Values estimated by a neural network for real and hypothetical materials (not simulated directly):

* PtGe2 in Fm-3m, (110) facet: ML-r2SCAN meta-GGA surface energy 0.72 J/m2
* Zn2Ba3SnO8 in C2/m, (11-1) facet: ML-r2SCAN meta-GGA surface energy 0.78 J/m2
* Mn2CoSi in F-43m, (111) facet: ML-r2SCAN meta-GGA surface energy 2.15 J/m2
* PbNi2B2 in Fddd, (010) facet: ML-r2SCAN meta-GGA surface energy 0.71 J/m2
* BaAlTeSe in Cc, (20-1) surface: ML-r²SCAN+rVV10 surface energy 0.48 J/m2
* CoIr2SeS3 in R-3m, (10-14) facet: ML-r²SCAN+rVV10 surface energy 1.31 J/m2
* ZnCoO2 in C2/m, (100) surface: ML-r²SCAN+U surface energy 0.68 J/m2
* CoZn3Mg2 in P4/mmm, (203) facet: ML-r2SCAN meta-GGA surface energy 1.13 J/m2
* Rh3PdIn4 in Im-3m, (321) facet: ML-r²SCAN+rVV10 surface energy 1.47 J/m2
* VMo3 in P4/nmm, (112) facet: ML-r2SCAN meta-GGA surface energy 3.27 J/m2
* Cu2GaInS4 in I-4, (110) facet: ML-r²SCAN+rVV10 surface energy 0.74 J/m2
* Na2InBi in Fm-3m, (110) facet: ML-r²SCAN+rVV10 surface energy 0.44 J/m2
* CoRh2Al3 in P-1, (110) surface: ML-r2SCAN meta-GGA surface energy 2.13 J/m2
* ordered Ga0.375Al0.625 in Fmmm, (011) facet: ML-r2SCAN meta-GGA surface energy 0.74 J/m2
* YScNiIr in F-43m, (110) facet: ML-r2SCAN meta-GGA surface energy 1.31 J/m2
* Ba2SrMoO6 in I4/m, (110) facet: ML-r2SCAN meta-GGA surface energy 0.86 J/m2